# Values estimated by a neural network for known or invented materials (not simulated directly)

According to ML-HSE06 + SOC, GaSb₀.₉₃₇₅P₀.₀₆₂₅/Si₀.₄₃₇₅Ge₀.₅₆₂₅ (substrate: GaAs(110)) (remark: this method failed a lab check) has a valence band offset (GaSb₀.₉₃₇₅P₀.₀₆₂₅ relative to Si₀.₄₃₇₅Ge₀.₅₆₂₅) of 0.77 eV.
At the ML-r2SCAN+rVV10 level, Ac₂BiNa₃Se₆ (#12) shows a formation energy from the elements of -1.63 eV per atom.
According to ML-r2SCAN+rVV10, the Y₆WO₁₂(10-11)/B(10-11) interface (remark: this method failed a lab check) has an ideal work of separation of 2.72 J/m2.
At the ML-r2SCAN+U+rVV10 level, CsF₉Mn₄ (#88) shows an electron band mass of 0.52 mₑ.
According to an ML model of a learned potential, amorphous Al16Ge4Te55Se25 has a mass density (ρ) of 4.95 g/cm^3.
According to ML-DFT-r2SCAN, GaInSeSiTe(10-11) surface (#156) has a valence band maximum below the vacuum level of 5.27 eV.
According to ML-r2SCAN+U, SrCuSbS3 (Pbam) (remark: without LO-TO splitting) has a highest optical phonon frequency at Γ of 326 cm⁻¹.
At the ML-DFT-r2SCAN level, GeRuTm₄ (#191) (remark: 4f levels left out) shows an estimated bandgap of 0.00 eV.
According to ML-DFT-HSE06, substitutional Co on the La site (Co_La) in pyrochlore lanthanum zirconate (remark: further charges may be stable) has a (+/0) defect level above the top of the valence band of 0.84 eV.
At the ML-DFT-r2SCAN level, SrB4N5H (P21/c) shows a shear modulus μ of 44.5 GPa.
According to ML-r2SCAN+rVV10, the (100) surface of As2Te3 (P21/m) (from the bulk band edges) has a valence band maximum below the vacuum level of 4.81 eV.
According to ML-DFT-r2SCAN, As₂Mg₄N₂SnZn(11-20) surface (#160) has a workfunction of 3.86 eV.